Within an ML model of a dielectric-dependent hybrid+SOC, the junction between LaScO3 and LaGa0.75Sc0.25O3 grown on CaSnO3(001) (remark: this method failed a lab check) is found to have a valence-band offset (LaScO3 minus LaGa0.75Sc0.25O3) of 0.08 eV.
Within an ML model of a dielectric-dependent hybrid+SOC, β-Al0.5In0.25Ga1.25O3/β-AlGaO3 on β-Al0.25Ga1.75O3(010) (remark: this method failed a lab check) is found to have a valence-band offset (β-Al0.5In0.25Ga1.25O3 minus β-AlGaO3) of 0.12 eV.